Surrogate-model predictions for known or invented materials (not simulated directly):

Crystal & Symmetry & System & Method & Remark & Result \\
\hline
film of Sc(0001) on LiTaO$_{3}$(10−10) (lithium niobate type) & - & - & ML-r2SCAN+rVV10 with HSE06 band edges & - & electron barrier 0.6 eV \\
a-B$_{2}$O$_{3}$-MgO-Al$_{2}$O$_{3}$ (34.9 mol% B$_{2}$O$_{3}$ and 20.2 mol% Al$_{2}$O$_{3}$, balance MgO) & - & - & ML-r2SCAN+rVV10 & a learned potential made the glass & formation energy -2.9 eV/atom \\
KrF2(112) (I4/mmm) grown on Ag2BaSnSe4(001) (I222) & - & - & ML-r2SCAN+rVV10 & this method failed a lab check & work of separation 1.4 J/m² \\
PuUNa$_{2}$N$_{4}$ & P2/m & S on the N site & ML-HSE06 hybrid DFT & further charges may be stable & transition level above valence band (+1/0) 1.3 eV \\
cadmium sulfide (000-1)/erbium dihydride interface & - & - & ML-r2SCAN meta-GGA & - & interface energy -1.8 J/m² \\
K3HfMo2(SeO4)6 & P3 & - & ML-r2SCAN+U & - & energy of formation -1.5 eV per atom \\
monolayer BiOI on Ga(010) & - & - & ML-r2SCAN+rVV10 & - & unrelaxed work of separation 0.3 J/m² \\
Cu & Fm-3m & dilute As solute & ML-r2SCAN meta-GGA & - & heat of solution from its element 0.4 eV \\
GaCuZr (331) & F-43m & - & ML-r2SCAN meta-GGA & - & work function 3.9 eV \\
amorphous Co73B27 oxynitride with 9% N & - & - & ML-r2SCAN+rVV10 & a learned potential made the glass & formation energy -1.8 eV/atom \\
Ca$_{5}$Ge$_{3}$O$_{11}$ & P-1 & Pm on the Ca site, defect formation energy minimized over growth conditions & ML-r2SCAN with HSE06 band edges & further charges may be stable & formation energy with Fermi level in mid gap -0.5 eV \\
CuCs$_{2}$SbTe$_{4}$ (100) & I-4 & - & ML-r2SCAN meta-GGA & - & surface energy 0.2 J/m² \\
junction between K$_{0.5}$Ag$_{0.5}$NbO$_{3}$ and KTa$_{0.25}$Sb$_{0.75}$O$_{3}$ on BaZrO$_{3}$(001) & - & - & an ML model of a dielectric-dependent hybrid + SOC & this method failed a lab check & hole barrier from the first layer into the second 0.5 eV \\
a-Te$_{65}$Ge$_{24}$Sb$_{11}$ & - & - & ML-r2SCAN+D3 & a learned potential made the glass & predicted gap without tail states 0.9 eV \\
LaScO$_{3}$(100) on top of Ge(100) & - & - & ML-r2SCAN+rVV10 with HSE06 band edges & - & valence offset (film less substrate) -3.8 eV \\
LuBa–a-Al$_{2}$O$_{3}$ interface & - & - & ML-r2SCAN meta-GGA & a learned potential made the glass & unrelaxed work of separation 2.6 J/m² \\